Machine-learning estimates, not calculations

With surrogate r2SCAN+rVV10, we obtain for Ccce AuSn4(010) on P-3m1 PtSe2(0001) a work of separation of 0.5 J/m².
With surrogate r2SCAN+rVV10, we obtain for Pm-3m ScPt3(110) on P-43m Cu3VS4(110) (remark: this method failed a lab check: work of separation) a work of separation of 2.1 J/m².
With surrogate r2SCAN+rVV10, we obtain for tetragonal ZnSnP2(110) with a hexagonal YB2(11-20) overlayer (remark: this method failed a lab check: work of separation) a work of separation of 2.3 J/m².
With surrogate r2SCAN+rVV10, we obtain for rhombohedral perovskite CsGeI3(11-20) with a monoclinic BaBiO3(111) overlayer a work of separation of 0.7 J/m².
With surrogate r2SCAN+rVV10, we obtain for orthorhombic TcP3(100) with a hexagonal Na3As(10-10) overlayer a work of separation of 0.7 J/m².
With surrogate r2SCAN+rVV10, we obtain for MAX-phase Ti2GaN(0001) with a hexagonal NiAs(10-11) overlayer a work of separation of 4.5 J/m².
Calculations on Ti(0001) on top of thortveitite-structured Sc2Si2O7(110) with surrogate r2SCAN+rVV10 (remark: this method failed a lab check: a work of adhesion's change between two substrates) yield a work of separation of 1.9 J/m².
Calculations on cubic LaH2(111) with a cubic Ca(110) overlayer with surrogate r2SCAN+rVV10 yield a work of separation of 0.8 J/m².
With surrogate r2SCAN+rVV10, we obtain for Im-3m Ta(110) on Cmcm Zr3AlN(001) a work of separation of 3.7 J/m².
With surrogate r2SCAN+rVV10, we obtain for rhombohedral Ba2PCl(10-14) with a cubic TaN(100) overlayer (remark: this method failed a lab check: work of separation) a work of separation of 0.9 J/m².
With surrogate r2SCAN+rVV10, we obtain for Cd(0001) on top of anti-CdI2-structured Nb2C(0001) (remark: this method has passed no lab check, and failed one on pairs that react) a work of separation of 2.9 J/m².
With surrogate r2SCAN+rVV10, we obtain for orthorhombic InOF(101) with a CsCl-type TiRe(110) overlayer (remark: this method failed a lab check: work of separation) a work of separation of 2.7 J/m².
With surrogate r2SCAN+rVV10, we obtain for Fm-3m K2Te(110) on P21/m HfS3(001) a work of separation of 0.3 J/m².
Calculations on rhombohedral NaLuS2(10-14) with a L12 Ni3Si(100) overlayer with surrogate r2SCAN+rVV10 (remark: this method failed a lab check: work of separation) yield a work of separation of 1.9 J/m².
Calculations on rhombohedral KYS2(10-14) with an inverse perovskite Ti3InN(100) overlayer with surrogate r2SCAN+rVV10 (remark: this method failed a lab check: work of separation) yield a work of separation of 1.3 J/m².
Calculations on anti-ThCr2Si2-type Gd2BiO2(101) with a CuAu-I-type MnPt(110) overlayer with surrogate r2SCAN+rVV10 yield a work of separation of 2 J/m².
Calculations on rhombohedral Bi(01-12) with a fcc Cu(111) overlayer with surrogate r2SCAN+rVV10 yield a work of separation of 1.7 J/m².
With surrogate r2SCAN+rVV10, we obtain for half-Heusler ZrCoBi(100) with a B2 YbIn(100) overlayer (remark: this method failed a lab check: work of separation) a work of separation of 2.1 J/m².
Calculations on hexagonal V2AlC(0001) with a tetragonal Hf3Si2(100) overlayer with surrogate r2SCAN+rVV10 yield a work of separation of 4.1 J/m².
Calculations on body-centered cubic W(100) with a cubic Laves phase LuIr2(100) overlayer with surrogate r2SCAN+rVV10 yield a work of separation of 5.8 J/m².
With surrogate r2SCAN+rVV10, we obtain for cubic AuZn(110) with a tetragonal Nb3B2(100) overlayer a work of separation of 3.2 J/m².
With surrogate r2SCAN+rVV10, we obtain for rhombohedral Sr2NI(11-20) with an α-Ga(100) overlayer (remark: this method failed a lab check: work of separation) a work of separation of 1.1 J/m².
Calculations on orthorhombic Pd3Te2(010) with a cubic LaRu2(110) overlayer with surrogate r2SCAN+rVV10 yield a work of separation of 2.8 J/m².
With surrogate r2SCAN+rVV10, we obtain for hexagonal SrAg5(10-10) with a tetragonal HfSiS(001) overlayer a work of separation of 1.1 J/m².